Estimated by a model fitted to DFT

polar orthorhombic HfO2, W substituting for Hf next to W at a site normally held by Hf by ML-predicted HSE06 (remark: shallow levels aren't counted) → thermodynamic +2/+1 level above the valence band 3.34 eV
ZrO2 (P42/nmc), interstitially diffusing Fe [0], tetragonal by ML-estimated r2SCAN → migration barrier 1.38 eV
SiC (P63mc), As in interstitial configuration [+1], 4H by ML-r2SCAN → kinetic barrier to long-range diffusion 2.46 eV
wurtzite GaN (P63mc), Si on Ga's site next to a vacancy of N by ML-estimated HSE06 (remark: shallow levels aren't counted) → +1/0 charge-state transition energy above the VBM 2.63 eV